Surrogate-model predictions for materials that may not exist (not calculations)

LaSb3Se6 (No. 11), Sb on the Se site (Sb_Se); ML-r²SCAN+rVV10 with HSE06 band edges (remark: further charges may be stable); acceptor ionization energy (0/1−): 0.1 eV
C8H4F3Cl (No. 14), Cl vacancy (V_Cl); ML-DD-RSH-CAM (remark: further charges may be stable); acceptor ionization energy (0/1−): 5.6 eV
BiNbO4 (P-1), Nb vacancy; ML-hybrid DFT (HSE06) (remark: further charges may be stable); acceptor ionization energy (0/1−): 1.0 eV
La2MgO6Pd (No. 14), O vacancy (V_O); ML-r²SCAN+rVV10 with HSE06 band edges (remark: further charges may be stable); acceptor ionization energy (0/1−): 2.6 eV